* Rh<sub>2</sub>Cu<sub>3</sub>Sc<sub>4</sub>O<sub>12</sub> (space group No. 8): ML-r2SCAN cell volume per atom 11 Å3/atom
* BeSc (space group No. 221): ML-PBEsol cell volume per atom 16 Å3/atom
* Bi4Se5 (space group P4/mmm): ML-r2SCAN+rVV10 cell volume per atom 29 Å3/atom
* Pb<sub>12</sub>RhPd<sub>4</sub>Ir (space group No. 1): ML-r2SCAN cell volume per atom 25 Å3/atom